Estimated by a model fitted to DFT

{"formula": "LaSn3(100) (Pm-3m)/BaSnF6(10-10) (R-3) interface", "xc": "surrogate r2SCAN+rVV10", "remark": "this method failed a lab check: work of separation", "work of separation (WoS) [J/m²]": 1.6}
{"formula": "SrSn(010) (Cmcm)/AuZn(111) (Pm-3m) interface", "xc": "surrogate r2SCAN+rVV10", "work of separation (WoS) [J/m²]": 1.5}
{"formula": "TaB2(10-11) (P6/mmm)/YGe(001) (Cmcm) interface", "xc": "surrogate r2SCAN+rVV10", "work of separation (WoS) [J/m²]": 1.9}
{"formula": "Pnma GeS(100) on P63/m LaBr3(11-20)", "xc": "surrogate r2SCAN+rVV10", "work of separation (WoS) [J/m²]": 0.2}